Predictions of a model fitted to DFT for possibly hypothetical materials

Na8SnO6 (R-3) by ML-r2SCAN -> estimated band-gap energy 2.5 eV
junction between NaNbO3 and SrHfxGe1−xO3 (x = 0.25), pseudomorphic on K0.5Ag0.5TaO3(001) by an ML model of a dielectric-dependent hybrid+SOC (remark: this method failed a lab check) -> conduction band offset of the second layer with respect to the first layer 1.2 eV
Li8PbO6 (R-3), Fe on Li's site, in the growth that favours it most by ML-r2SCAN with HSE06 band edges (remark: further charges may be stable) -> formation energy for E_F in the middle of the band gap 1.7 eV
HgGaTe2 (R-3m) by ML-r2SCAN+rVV10 -> heat of formation -0.2 eV/atom